Compound, Theory, Remark, φ_Bn [eV]
cubic LaRu₂(111)/orthorhombic AlInN₂(010) [wurtzite (10-10)], ML-r²SCAN+rVV10 with HSE06 band edges, this method failed a lab check, 0.7
rock-salt InTe(100)/rhombohedral KErTe₂(10-14), ML-r²SCAN+rVV10 with HSE06 band edges, this method failed a lab check; 4f levels left out, 1.1
monoclinic Ni₅Ge₃(110)/TiO₂(112) [I4₁/amd], ML-r²SCAN+rVV10 with HSE06 band edges, this method failed a lab check, 0.2
R-3m Ti8C5(01-12) on P-6m2 InSe(0001), ML-r²SCAN+rVV10 with HSE06 band edges, this method failed a lab check, 0.4
L12 ScRh₃(100)/sillenite Bi₁₂GeO₂₀(100), ML-r²SCAN+rVV10 with HSE06 band edges, this method failed a lab check, 0.8
B2 YAg(100)/tetragonal TeO₂(101), ML-r²SCAN+rVV10 with HSE06 band edges, this method failed a lab check, 1.1
fcc Pt(111)/rhombohedral MoS₂(0001), ML-r²SCAN+rVV10 with HSE06 band edges, this method failed a lab check, 0.8
P63/mmc Cd(0001) on P63mc InN(10-10), ML-r²SCAN+rVV10 with HSE06 band edges, this method failed a lab check, -0.7
body-centered tetragonal In(110)/hexagonal Si₃N₄(10-10), ML-r²SCAN+rVV10 with HSE06 band edges, this method failed a lab check, 3.8
bcc Nb(110)/rhombohedral RbSmSe₂(10-14), ML-r²SCAN+rVV10 with HSE06 band edges, this method failed a lab check; 4f levels left out, 0.3
monoclinic Ni₃Sn₄(100)/orthorhombic MgSiN₂(010), ML-r²SCAN+rVV10 with HSE06 band edges, this method failed a lab check, 3.1
α-Al(110)/tetragonal LiOH(001), ML-r²SCAN+rVV10 with HSE06 band edges, this method failed a lab check, 1.8
cubic YbHg(110)/monoclinic Cu₂GeSe₃(010), ML-r²SCAN+rVV10 with HSE06 band edges, this method failed a lab check, -0.2
cubic RuAl(110)/cubic BaSnO₃(100), ML-r²SCAN+rVV10 with HSE06 band edges, this method failed a lab check, -0.4
cubic TiIr₃(110)/scheelite CaWO₄(001), ML-r²SCAN+rVV10 with HSE06 band edges, this method failed a lab check, 1.2
Imm2 Cu2SnTe3(010) on P-3m1 Ge2Sb2Te5(0001), ML-r²SCAN+rVV10 with HSE06 band edges, this method failed a lab check, 0.2